Output of a DFT surrogate (not calculations):

With ML-HSE06, we obtain for Ti-doped SiO$_{2}$ glass (13 cation % Ti) (remark: a learned potential made the glass) a predicted gap with tail states of 5.35 eV. With ML-r2SCAN, we obtain for Sr2GdIrS2O10 (Ama2) a mean electron mass of 8.4 m_e.